{"formula": "orthorhombic HfY₁₄CaON₁₅", "sg": "#51", "xc": "ML-hybrid DFT (HSE06)", "estimated band-gap energy [eV]": 0.0}